Machine-learning estimates, not calculations

- Ca(001) on top of Mo-terminated MoB2(0001): ML-r2SCAN+rVV10 (remark: this method has passed no lab check, and failed one on pairs that react) work of separation 2.05 J/m²
- NbSe2(0001)/MgO(100) junction: ML-r2SCAN+rVV10 (remark: this method failed a lab check: work of separation) work of separation 0.57 J/m²
- Sn(110)/Dy2O3(110) junction: ML-r2SCAN+rVV10 (remark: this method failed a lab check: work of separation) work of separation 0.88 J/m²
- KLuS2(10-14)/KTaO3(110) junction: ML-r2SCAN+rVV10 work of separation 0.71 J/m²